A fitted model's guesses for known or invented materials (not first-principles results).

Within ML-r2SCAN and r2SCAN+rVV10, ScSb3S6 (Pnma) is found to have an ε∞ of 10.

Within ML-hybrid DFT (HSE06), amorphous Si0.58La0.42O1.79 (remark: a learned potential made the glass) is found to have a predicted bandgap with tail states of 5.8 eV.

WMg3N4 (I-42m) was studied in ML-GW (G0W0@r2SCAN), where its predicted band gap equals 4.9 eV.

C14H14N2O3 (P-1) was studied in ML-r2SCAN+rVV10, where its hole effective mass equals 9 mₑ.

Within ML-DFT (r2SCAN), Al and Li on each other's sites in Li4Co2Al5 (Fm-3m) (charge: 0) is found to have an energy required to interchange two atoms on nearby lattice sites of 0.8 eV.

Within ML-r2SCAN with HSE06 band edges, the CrB/N-terminated diamond(100) contact (remark: this method failed a lab check) is found to have an n-type Schottky barrier height of 3.2 eV.

Within ML-r2SCAN+rVV10, SrZnS2 (Pmmn) (remark: without LO-TO splitting) is found to have a highest Γ-point phonon frequency of 353 cm-1.

Cu3Au(111) on MgO(001) (rock salt structure) was studied in ML-r2SCAN+rVV10 with HSE06 band edges, where its n-type Schottky barrier height equals 3.9 eV.

Within ML-DFT (r2SCAN), a neutral Sn vacancy in CaZr4Sn6 (I-42m) (Sn-rich) is found to have a formation energy E_f of 1.5 eV.

Ni in dilute solid solution in aluminum was studied in ML-DFT (r2SCAN), where its solution energy referenced to the solute's elemental chemical potential equals -0.9 eV.

PtTe/monolayer WSi2N4 was studied in ML-r2SCAN+rVV10 with HSE06 band edges (remark: this method failed a lab check), where its n-type Schottky barrier height equals 1.7 eV.

Within ML-DFT (r2SCAN), Hf6BP2 (P-62m) is found to have a G-modulus of 106 GPa.

Within ML-DFT (r2SCAN), an amorphous SiO2/HfO2 stack with an oxide layer whose cations are 75% niobium and 25% zirconium (remark: a learned potential made the glass; this method failed a lab check; the HfO2 is largely crystalline) is found to have a threshold voltage shift of -0.16 V.

Within ML-DFT (r2SCAN), the Ru2NdO5 (100) surface (C2/c) is found to have a work function Φ of 3.9 eV.

Within ML-DFT (r2SCAN), the (001) surface of O4AuTl (Fmmm) is found to have a surface energy σ of 0.5 J m-2.

A neutral Fe-site vacancy in RhFe4Hf (F-43m) (Fe-rich regime) was studied in ML-DFT (r2SCAN), where its formation energy E_f equals 1.8 eV.

Within ML-DFT (r2SCAN), TcTiO4 (C2/m) is found to have an effective mass of electrons of 1.9 mₑ.

Within ML-r2SCAN+rVV10, InCsP2S7 (C2) is found to have an effective mass of electrons of 1.4 mₑ.

BaPt3P2 (C2/m) was studied in ML-hybrid DFT (HSE06), where its predicted band gap equals 0.0 eV.

Within ML-DD-RSH-CAM, a Se-site vacancy in Cr5KSe8 (C2/m) (remark: further charges may be stable) is found to have a (−1/0) CTL above the VBM of 1.1 eV.

Within ML-hybrid DFT (HSE06), Cd2Zn2SiGeO8 (Pnma) is found to have a predicted band gap of 3.5 eV.

Within ML-r2SCAN+rVV10, the (11-20) surface of Mn3HgS6 (R-3) is found to have a surface energy σ of 0.5 J m-2.

Within ML-DFT (r2SCAN), Ge3Mo9N16 (P21/m) is found to have a predicted band gap of 0.0 eV.

the β-AlGaO3/β-Al0.75Ga1.25O3 heterojunction on a (−201) β-Al0.5In0.5GaO3 substrate was studied in an ML model of a dielectric-dependent hybrid with spin–orbit coupling (remark: this method failed a lab check), where its VBO (β-AlGaO3 relative to β-Al0.75Ga1.25O3) equals -0.1 eV.